| Crystal | Theory | Remark | Threshold-voltage change (ΔV_TH) [V] |
|---|---|---|---|
| amorphous SiO2/HfO2 stack with an oxide layer whose cations are 75% molybdenum and 25% tellurium | ML-DFT (r2SCAN) | a learned potential made the glass; this method failed a lab check; the HfO2 is largely crystalline | -0.489 |
| amorphous SiO2/HfO2 stack with an oxide layer whose cations are 75% gallium and 25% thallium | ML-DFT (r2SCAN) | a learned potential made the glass; this method failed a lab check; the HfO2 is largely crystalline | -0.350 |
| amorphous SiO2/HfO2 stack with an oxide layer whose cations are 75% vanadium and 25% bismuth | ML-DFT (r2SCAN) | a learned potential made the glass; this method failed a lab check; the HfO2 is largely crystalline | -0.370 |
| amorphous SiO2/HfO2 stack with an oxide layer whose cations are 75% scandium and 25% molybdenum | ML-DFT (r2SCAN) | a learned potential made the glass; this method failed a lab check; the HfO2 is largely crystalline | -0.146 |